These calculated values have been blurred a little, so none is exact

## 4H-SiC, pair made of a C monovacancy and vanadium at the Si position
approximate DFT-HSE06 results
E<sub>bind</sub> for vanadium<sub>Si</sub><sup>0</sup> + V<sub>C</sub><sup>2+</sup> -> (vanadium<sub>Si</sub>-V<sub>C</sub>)<sup>2+</sup> (> 0 is attractive): 0.49 eV

## monoclinic HfO2, single Ba atom replacing Hf paired with substitutional Mg on the Hf site at nearest-neighbour distance
approximate HSE06 results
remark: the host may rearrange around Ba_Hf–Mg_Hf(0); the host may rearrange around Ba_Hf(0)
charge-neutral pair binding energy: 1.78 eV